Note: every value here is a machine-learned estimate of the named method's result; none was calculated or measured. Some random noise has been added.

In the ML-HSE06 description of a vacancy of O next to Bi on O's site in tetragonal SrTiO3 (I4/mcm), the complex binding energy (> 0 is attractive) for neutral defects is 2.96 eV.
Going by ML-HSE06, the pair binding energy for neutral defects (positive means attraction) for a vanadium interstitial defect complexed with a W interstitial defect in bixbyite indium oxide should be 0.87 eV.
The ML-HSE06 prediction for the complex binding energy (neutral defects, > 0 is attractive) of Sb_Ti–V_O in rutile TiO2 (P4_2/mnm) is 0.41 eV.
Within ML-HSE06, the binding energy (positive if they attract) (between neutral defects) for the Li–Fe complex (Li_i–Fe_Sn) in α-SnO (P4/nmm, no. 129) comes to 1.33 eV.
For a system consisting of a vacancy on the O sublattice neighboring a B substitutional on Ti (VO–BTi) in rutile TiO2, the ML-HSE06 binding energy (positive if they attract) (between neutral defects) is 3.29 eV.
Turning to Br on C's site next to interstitial W in C (Fd-3m), the ML-HSE06 binding energy of the complex (isolated defects minus complex) for neutral defects amounts to 1.96 eV.
In the ML-HSE06 description of Hᵢ–Ba_Ga in monoclinic gallia, the binding energy (positive if they attract) (between neutral defects) is 4.0 eV.
Evaluating the pairing energy (energy released on pairing) for neutral pair from neutral constituents for the complex formed by Zn-site Sc and Zn-site Sn (Sc_Zn–Sn_Zn) in cubic ZnTe (F-43m, cubic) with ML-HSE06 gives 0.7 eV.
